Estimated by a model fitted to DFT

TbHg(100) on a ZrW₂(100) substrate by surrogate r2SCAN+rVV10 → separation work 3.74 J/m^2
ScB₁₂(110) on a Sr₃SiO(100) substrate by surrogate r2SCAN+rVV10 (remark: this method failed a lab check: work of separation) → separation work 1.95 J/m^2
VNi₃(001) on a Ti(0001) substrate by surrogate r2SCAN+rVV10 → separation work 5.5 J/m^2
CuZn(110) deposited on Ti-ended Ti₃AlC₂(0001) by surrogate r2SCAN+rVV10 (remark: this method has passed no lab check, and failed one on pairs that react) → ideal work of separation (W_sep) 3.8 J/m^2